compound & symmetry & method & hole mass [m_e] \\
\hline
In7AuY8O24 & P-1 & ML-DFT-r2SCAN & 3.2 \\
Ag2BaSiSe4 & Ama2 & ML-r2SCAN+rVV10 & 0.7 \\
Rb3InCl6O18 & P-1 & ML-DFT-r2SCAN & 19 \\
C28H32N2O4S4 & P-1 & ML-DFT-r2SCAN & 8 \\
TlK2AsBr6 & R3 & ML-r2SCAN+rVV10 & 0.30 \\
C7H7BrO & P21 & ML-r2SCAN+rVV10 & 6 \\
Bi8PuI3Cl8O8 & P21/m & ML-r2SCAN+rVV10 & 23 \\
Sb7H7C2N14F2 & Pnma & ML-r2SCAN+rVV10 & 1.8 \\
Li2NiSiO4 & Pc & ML-r2SCAN+U & 11 \\
CsBH2 & Cmcm & ML-DFT-r2SCAN & 1.4 \\
Mg3Cu2Si3Ag4S12 & P1 & ML-DFT-r2SCAN & 2.4 \\
BeB2O4 & Pc & ML-DFT-r2SCAN & 3.0 \\
ZnCs2SiO4 & Pc & ML-DFT-r2SCAN & 6 \\
Sr22Nb10O47 & P1 & ML-DFT-r2SCAN & 16 \\
YAgC2S6 & C2/c & ML-DFT-r2SCAN & 2.2 \\
Mg4Ba4Li3K5H24 & R3m & ML-DFT-r2SCAN & 1.4 \\
BiMn2O6As & Pnma & ML-r2SCAN+U & 4 \\
C6H8K2O8 & P21/c & ML-r2SCAN+U & 12 \\
MnSrSi2O6 & Pmc21 & ML-DFT-r2SCAN & 24 \\
LiK5As2 & P63/mmc & ML-r2SCAN+rVV10 & 5 \\
ZnGeBr3F3 & P42nm & ML-DFT-r2SCAN & 1.7 \\
Bi2MgSrBa & Cmc21 & ML-r2SCAN+rVV10 & 0.32 \\
Y2Sr3O6 & I4/mmm & ML-DFT-r2SCAN & 1.5 \\
Ag2VO6Sb & C2/m & ML-r2SCAN+U & 6 \\